Estimates for ideal, clean interfaces

| compound | theory | remark | work of separation [J/m²] |
|---|---|---|---|
| Co2FeGa(100) on top of BiCuS2(001) | ML-estimated r²SCAN+rVV10 | this method failed a lab check: work of separation | 1.94 |